Task: estimate the ML-DFT (r2SCAN) result for LaPd2Al4 (Pnma).
Answer: E_form -0.78 eV per atom

Q: What does ML-r²SCAN+rVV10 give for hexagonal YSc3Co2Te3S9 (P6_3/mmc, no. 194)?
A: The E_form is -1.23 eV per atom.

Q: What does ML-DFT (r2SCAN) give for cubic Ti2RuRh (Fm-3m, no. 225)?
A: The E_form is -0.80 eV per atom.

Task: estimate the ML-r²SCAN+rVV10 result for Sc2BiAsS6 (R3).
Answer: E_form -1.19 eV per atom

Task: estimate the ML-DFT (r2SCAN) result for monoclinic Sr8PdP2 (C2/m, no. 12).
Answer: E_form -0.61 eV per atom

Q: What does ML-DFT (r2SCAN) give for Ti9GeTe15 (P3m1)?
A: The E_form is -0.76 eV per atom.

Q: What does ML-DFT (r2SCAN) give for orthorhombic CuSn3Rh5Au (Cmmm, no. 65)?
A: The E_form is -0.31 eV per atom.

Task: estimate the ML-DFT (r2SCAN) result for tetragonal La3ScIn4 (P4/mmm, no. 123).
Answer: E_form -0.60 eV per atom

Task: estimate the ML-DFT (r2SCAN) result for tetragonal Ti2Zn (I4/mmm, no. 139).
Answer: E_form -0.17 eV per atom

Q: What does ML-DFT (r2SCAN) give for monoclinic Ta5Mn (C2/m, no. 12)?
A: The E_form is 0.01 eV per atom.

Q: What does ML-r²SCAN+rVV10 give for K2(SH)Br (P21/m)?
A: The E_form is -1.31 eV per atom.

Q: What does ML-r²SCAN+D4 give for monoclinic In2GeSe4 (C2/c, no. 15)?
A: The E_form is -0.48 eV per atom.